Estimates for ideal, clean interfaces

crystal & functional & remark & work of separation [J/m²] \\
\hline
YGe(001) (Cmcm)/Y$_{2}$C(0001) (R$\bar{3}$m) interface & ML-predicted r2SCAN+rVV10 & - & 1.73 \\
PtSi(011) (Pnma)/LaGa$_{2}$(0001) (P6/mmm) interface & ML-predicted r2SCAN+rVV10 & - & 2.74 \\
NiF$_{2}$(110) (P4$_{2}$/mnm)/AlP(110) (F$\bar{4}$3m) interface & ML-predicted r2SCAN+rVV10 & - & 1.21 \\
Ir(110) (Fm$\bar{3}$m)/Ru$_{2}$B$_{3}$(10$\bar{1}$2) (P6$_{3}$/mmc) interface & ML-predicted r2SCAN+rVV10 & - & 4.79 \\
Ag(110) (Fm$\bar{3}$m)/NaHF$_{2}$(11$\bar{2}$0) (R$\bar{3}$m) interface & ML-predicted r2SCAN+rVV10 & this method failed a lab check: work of separation & 0.39 \\
Fm-3m LaS(100) on P63/mmc PdTe(10-11) & ML-predicted r2SCAN+rVV10 & - & 1.61 \\
Im-3m V(100) on R-3 MgPdF6(11-20) & ML-predicted r2SCAN+rVV10 & this method failed a lab check: work of separation & 5.3 \\
Cu(111) on MgB-ended MgB2(10−14) (aluminium diboride structure) & ML-predicted r2SCAN+rVV10 & this method has passed no lab check, and failed one on pairs that react & 2.58 \\
Pnma HfSi(001) on C2/m Lu2Si2O7(110) & ML-predicted r2SCAN+rVV10 & this method failed a lab check: work of separation & 1.19 \\
RbSmSe$_{2}$(0001) (R$\bar{3}$m)/RbNdSe$_{2}$(0001) (R$\bar{3}$m) interface & ML-predicted r2SCAN+rVV10 & - & 1.09 \\
ZnS(100) (F$\bar{4}$3m)/ZnO(10$\bar{1}$0) (P6$_{3}$mc) interface & ML-predicted r2SCAN+rVV10 & - & 1.21 \\
Pm-3m MgAg(100) on I4/mcm Ta2Si(101) & ML-predicted r2SCAN+rVV10 & - & 2.62 \\
ZrRu(100) (Pm$\bar{3}$m)/ThOTe(001) (P4/nmm) interface & ML-predicted r2SCAN+rVV10 & this method failed a lab check: work of separation & 1.66 \\
Zr$_{5}$Te$_{4}$(110) (I4/m)/SrSi$_{6}$N$_{8}$(010) (Imm2) interface & ML-predicted r2SCAN+rVV10 & this method failed a lab check: work of separation & 1.3 \\
Im-3m K(110) on I4/mmm Tb2O2Te(103) & ML-predicted r2SCAN+rVV10 & this method failed a lab check: work of separation & 0.59 \\
LaCu$_{2}$(0001) (P6/mmm)/Zr$_{3}$Al$_{3}$C$_{5}$(0001) (P6$_{3}$/mmc) interface & ML-predicted r2SCAN+rVV10 & - & 2.73 \\